Rough figures, taken from calculations and perturbed at random.

With exchange and correlation described by approximate HSE06, the pair binding energy for (C_{N}-Li_{Al})′′′ from C_{N}′ + Li_{Al}′′ (> 0 is attractive) for the C-Li pair (C_{N}–Li_{Al}) in 2H-AlN (remark: C_N–Li_Al can rearrange into a lower defect) is -2.04 eV.
Property: pair binding energy for (In_{Hf}-Sn_{Hf})• from In_{Hf}• + Sn_{Hf}× (> 0 is attractive); system: In on Hf's site next to Sn on Hf's site in monoclinic HfO2 (P21/c) (remark: the host may rearrange around In_Hf–Sn_Hf(+1); the host may rearrange around In_Hf(+1)); approximate PBE0 value: about -0.2 eV.
For a system consisting of the Hf-vacancy pair (Hf_{Zr}–V_{Zr}) in monoclinic ZrO2 (remark: the host may rearrange around Hf_Zr–v_Zr(-1); Hf_Zr–v_Zr can rearrange into a lower defect; the host may rearrange around v_Zr(-1); v_Zr can rearrange into a lower defect), the approximate HSE06 pair binding energy for (Hf_{Zr}-V_{Zr})′ from Hf_{Zr}× + V_{Zr}′ (> 0 is attractive) is about -0.30 eV.
Entry for the N-Sn pair (N_{C}–Sn_{C}) in cubic diamond (C): approximate HSE06 pair binding energy for Fermi energy at the conduction band edge (> 0 is attractive) = 2.5 eV.
If you need the pair binding energy for (Ti_{Al}-H_{i})′′ from Ti_{Al}′ + H_{i}′ (> 0 is attractive) for the Ti-H pair (Ti_{Al}–H_{i}) in alpha-Al2O3 (R-3c), approximate PBE0 gives about 0.6 eV.
Based on approximate HSE06, the pair binding energy for Fermi energy at the valence band edge (> 0 is attractive) for the Zr-K pair (Zr_{Si}–K_{i}) in alpha-quartz SiO2 (P3221) is estimated at about 0.31 eV.
Approximate HSE06 puts the pair binding energy for Fermi energy at the valence band edge (> 0 is attractive) for the Ga-Ge pair (Ga_{Al}–Ge_{Al}) in sapphire (Al2O3) at 0.05 eV.
[approximate HSE06] The pair binding energy for Fermi energy at the valence band edge (> 0 is attractive) for the Ga-O pair (Ga_{Si}–O_{C}) in 4H-SiC is about 1.73 eV.
Going by approximate HSE06, the pair binding energy for Fermi energy at the conduction band edge (> 0 is attractive) for the C-Zn pair (C_{O}–Zn_{Al}) in α-Al2O3 (remark: C_O–Zn_Al(-3) has rearranged away from the named sites) should be -0.50 eV.
In the case of La on Zr's site next to Nb on Zr's site in monoclinic ZrO2 (P21/c), the pair binding energy for (La_{Zr}-Nb_{Zr})′ from La_{Zr}′ + Nb_{Zr}× (> 0 is attractive) from approximate PBE0 is about 0.14 eV.
[approximate HSE06] The pair binding energy for Fermi energy at mid-gap (> 0 is attractive) for the Al-vacancy pair (Al_{Mg}–V_{Mg}) in MgO (Fm-3m) is about 0.7 eV.
What does approximate r2SCAN give for the pair binding energy for (F_{O}-La_{Hf})• from F_{O}• + La_{Hf}× (> 0 is attractive) of the F-La pair (F_{O}–La_{Hf}) in ordered Hf0.5Zr0.5O2 (Pc, ordered alloy)? 0.05 eV.
With exchange and correlation described by approximate PBE0, the pair binding energy for (Sc_{Hf}-Ta_{Hf})′′ from Sc_{Hf}′ + Ta_{Hf}′ (> 0 is attractive) for the Sc-Ta pair (Sc_{Hf}–Ta_{Hf}) in monoclinic HfO2 (P21/c) is 0.2 eV.
For S on O's site next to Ta on Hf's site in monoclinic HfO2 (P21/c) (remark: S_O–Ta_Hf(+5) may not be converged; the host may rearrange around S_O–Ta_Hf(+5); a level of S_O–Ta_Hf may be missing), approximate r2SCAN gives the pair binding energy for (S_{O}-Ta_{Hf})••••• from S_{O}•••• + Ta_{Hf}• (> 0 is attractive) as about -0.8 eV.
The short answer is that the approximate r2SCAN pair binding energy for (Ge_{Al}-O_{N})× from Ge_{Al}′ + O_{N}• (> 0 is attractive) for the Ge-O pair (Ge_{Al}–O_{N}) in wurtzite AlN (P63mc) is 2.23 eV.
The approximate HSE06 value of the pair binding energy for (As_{C}-C_{i})•• from As_{C}• + C_{i}• (> 0 is attractive) for the As-C pair (As_{C}–C_{i}) in C (Fd-3m) is 0.26 eV.
The approximate HSE06 number for the pair binding energy for (Hf_{Al}-Mg_{Al})• from Hf_{Al}• + Mg_{Al}× (> 0 is attractive) of the Hf-Mg pair (Hf_{Al}–Mg_{Al}) in wurtzite AlN is 0.25 eV.
Checked the approximate HSE06 pair binding energy for (Mg_{Ga}-V_{Ga})′′ from Mg_{Ga}′ + V_{Ga}′ (> 0 is attractive) for the Mg-vacancy pair (Mg_{Ga}–V_{Ga}) in zinc blende GaAs (F-43m) (remark: Mg_Ga–v_Ga can rearrange into a lower defect; v_Ga can rearrange into a lower defect) and got about -0.10 eV.
